# Properties predicted by machine learning for materials that may not exist

We ran ML-r2SCAN meta-GGA on a neutral oxygen monovacancy (v_O) in K₂BiVO₆ (space group Fm3̄m, #225) and found that its change in total cell magnetization due to one vacancy is 0.011 μB.
We ran ML-r2SCAN+rVV10 on Al(111) on Zr-ended CaZrO3(010) (orthorhombic perovskite structure) (remark: this method failed a lab check) and found that its equilibrium contact angle is 79 degrees.
When La₃Sm₃Ag₂Sn₂S₁₄ (space group P6₃, #173) is calculated with ML-r2SCAN with spin–orbit coupling, the spin-orbit-induced spin splitting in the conduction band is 0.4 meV.
When Mg31ZrC48 (space group Cm) is calculated with ML-r2SCAN meta-GGA, the ρ is 2.54 g/cc.
When majindeite (Mg₂Mo₃O₈) is calculated with ML-r2SCAN+U, the average longitudinal optical (LO) phonon energy is 73.9 meV.
We ran ML-r2SCAN meta-GGA on Al14CdFe2Rh3 (space group P63/mcm) and found that its worst-axis ρ_0λ is 43.0 ×10⁻¹⁶ Ω m².
We ran ML-HSE06 hybrid DFT on Ca6MoAuC2N9 (space group Cc) and found that its estimated direct band gap with SOC is 2.44 eV.
When Mg₁₄AgGa (space group Amm2, #38) is calculated with ML-r2SCAN meta-GGA, the interband ε_2 at 5 eV is 0.691.
We ran ML-r2SCAN meta-GGA on CsTaO₃ (space group P2₁/c, #14) and found that its universal anisotropy index A^U is 1.95.
We ran ML-HSE06 hybrid DFT on LiCd₂AlTe₄ (space group I4̄2m, #121) and found that its bandgap calculated with spin–orbit coupling (SOC) is 2.13 eV.
We ran ML-r2SCAN meta-GGA on Zr₃Al₁₆Zn₂Ag (space group P1̄, #2) and found that its free-carrier plasma energy without interband screening is 4.08 eV.
We ran ML-r2SCAN meta-GGA on BaDy₂Ga₅Pd₂ (space group P3̄m1, #164) and found that its interband ε_2 at 5 eV is 6.99.